Estimates, from a fitted model

compound | ML-estimated bulk modulus [GPa]
V2Mo2O11: 42.2
Co10Fe2Y: 153
BLi5O4: 70
As2Te: 45.8
AlBH8Mg: 26.3
SrSb2O4: 30.8
Cs7Hg3Br13: 10.0
CaCl6Hf: 15.6
B2S4Zn: 90
CrNaO6Ru2: 177
La3Se: 47.0
Cr3BiO5: 140
MnO4Zr: 209
Sm1.98Bi0.02Ir2O7: 199
F15Fe3In2: 19.8
Cu4HfIr: 191
Y0.95Ho0.05C2: 100
BaO11Ta4: 173
V0.77Ti0.23: 145
LiO13Te6: 45.9
C2Pt: 183
Ba3CaMg2O12Te2: 126
Si0.5Ga0.5Cu: 113
Yb5Cr3: 35.1